# Predictions of a model fitted to DFT for possibly hypothetical materials

ML-HSE06+SOC run on In0.875Ga0.125As/Al0.75Ga0.25As0.5625Sb0.4375 on GaP(001) (remark: this method failed a lab check) finished: VBM of In0.875Ga0.125As relative to Al0.75Ga0.25As0.5625Sb0.4375 = 0.01 eV
ML-HSE06+SOC run on Ga0.5Al0.5As/Ga0.75In0.25P heterojunction, (110) orientation, at the in-plane lattice constant of Al0.25Ga0.75P (remark: this method failed a lab check) finished: VBM of Al0.5Ga0.5As relative to In0.25Ga0.75P = 0.32 eV